Compound, Symmetry, Theory, Result
La3As4, I-43d, ML-r2SCAN, interband ε2 (3 eV) 10.8
Fe2Cu3Ir2Pd, P4/mmm, ML-r2SCAN, lowest plasma frequency 3.62 eV
La2ONBr, "C2/m, #12", ML-r2SCAN shifted to the HSE06 gap, efficiency of an ideal solar cell 0.5 μm thick by direct absorption 1.4 %
Sc4Sb2PS, "P2/m, #10", ML-r2SCAN+rVV10, cohesive energy with spin-orbit coupling 5.09 eV/atom